Estimated by a model fitted to DFT

Task: estimate the estimated r2SCAN+rVV10 result for tetragonal Pt3Ge (101)/cubic SrTl (110).
Answer: W_sep 2.51 J m-2